ML estimates for possibly hypothetical materials (not simulated directly):

ML-HSE06 + spin-orbit coupling run on GaSb/InₓAl₁₋ₓAs (x = 0.8125) interface, strained to InP (001) (remark: this method failed a lab check) finished: hole barrier from the first layer into the second = 0.9 eV
ML-HSE06 + spin-orbit coupling run on ZnS₁₋ₓTeₓ (x = 0.375)/In₀.₂₅Al₀.₄₃₇₅Ga₀.₃₁₂₅As₀.₂₅P₀.₃₁₂₅Sb₀.₄₃₇₅ interface, strained to InP (001) (remark: this method failed a lab check) finished: hole barrier from the first layer into the second = -0.5 eV